Rough figures, taken from calculations and perturbed at random.

Question: For Al on Ga's site next to C on O's site in β-Ga2O3 (C2/m), what is the metastable transition level below conduction band (+1/0) in approximate HSE06? Answer: about 1.9 eV.
This section concerns Ge on Zr's site next to Ge on Zr's site in monoclinic ZrO2 (P21/c), whose transition level above valence band (-2/-4) in approximate HSE06 is 3.78 eV.
In the approximate HSE06 description of Ga on Al's site next to interstitial H in wurtzite AlN (P63mc), the metastable transition level below conduction band (0/-1) is 3.24 eV.
For a system consisting of 1L-GaSe/1L-PtSeTe (remark: this method failed a lab check: barrier for holes), the approximate r2SCAN+rVV10 with HSE06 band edges hole barrier from the lower sheet into the upper is 1.3 eV.
Using approximate r²SCAN, we find that the unrelaxed work of separation for crystalline Nb3WC4 on amorphous Al2O3 with 7 O/nm² between them (remark: a learned potential made the glass) is 2.12 J/m².
In the approximate r2SCAN+rVV10 with HSE06 band edges description of 1L-MoSe$_2$/1L-SnSb$_2$Te$_4$, the electron barrier from the lower sheet into the upper is about 0.9 eV.
The binding energy (positive if they attract) (Fermi level at mid-gap) that approximate HSE06 assigns to Al on Ga's site next to Cl on O's site in beta-Ga2O3 (C2/m) is about 0.35 eV.
If you need the conduction offset (film less substrate) for I4/mmm BaO2(001) on P-62m CaP(10-10), approximate r2SCAN+rVV10 with HSE06 band edges gives 0.34 eV.
Checked the approximate HSE06 + SOC hole barrier from the first layer into the second for MgS0.8125Te0.1875/CdS0.4375Se0.5625 on InP(001) and got -0.23 eV.
Within the approximate r²SCAN approximation, the shift of the band offsets (Si0.75Ge0.25 less Si) for C in place of Ge or Si at the interface of Si0.75Ge0.25 on Si(001) (1.69×10¹⁴ per cm²) (remark: the alloy is an ordered stand-in) takes the value about -0.01 eV.
We consider P migration by the vacancy mechanism in AlAs (F-43m, zinc-blende, on As's site, paired with a vacancy of As, charge +1) (remark: The lowest form's or the saddle's largest moves, in the smaller cell and then in HSE06, add up to over 0.8 Å, so HSE06's value is less sure), for which the approximate r²SCAN top of the highest hop in which the guest moves is about 2.2 eV.
In the case of the (La$_{Hf}$ + Cu$_{i}$) complex in m-HfO$_2$, the transition level above valence band (+1/0) from approximate r²SCAN is about 2.25 eV.
Within the approximate LDA (Quantum ESPRESSO, on a learned potential's structure, mesh ang: 32) approximation, the segregation energy per defect for Ir Σ11(113) GB + P_Ir (loose site, 2× cell) takes the value about -1.1 eV.
